Estimates, from a fitted model

# ML-estimated band gap [eV]; ML-estimated melting point T_m [K]
Mg0.97Fe0.03Cl2 5.02 973
K0.7Rb0.3Cl 8.22 953
RbEuGeS4 1.74 1138
Al2CdAg2Se5 2.13 1223
Cs2NdF6 6.23 860
CsCu3S2 1.62 1087
ReC6NCl10 2.25 405
SrMgSnTe4 0.95 1128
InTeRh 0.50 1327
Ba3AlSe4F [Pnma, no. 62] 3.24 1606
Te0.7S0.3 0.98 633
Cu2In2SnO6 1.85 1596
SrZr0.7Hf0.3N2 1.59 2340
YbBa2Sb2 0.73 1579
Ba2SiSeO6 4.96 1490
Hf0.99Fe0.01S2 2.01 1823
Ga2S5Zn2 3.15 1306
MnSe0.73S0.27 2.95 1553
Sr0.04Li3Ca0.96MnN3 1.20 1359
Sr0.08Ba0.92Li2GeSe4 2.49 1242
FeZn2O3 2.52 1727
CCl3.2Br0.8 [C2/c, no. 15] 4.78 233
Rb0.94K0.06Cl 8.18 941
GeO3 4.38 708
KGdAlH7 3.71 961
Bi2Te0.7S2.3 0.42 991
RbLaCdTe3 2.01 1231
K2BaGeS4 3.79 1306
K3Zn(BO2)5 4.22 1048
Li2Cd0.7Zn0.3GeSe4 2.16 1043
Fe2Zr0.97Si0.03O4 2.13 1811
OsH6SO7 2.54 548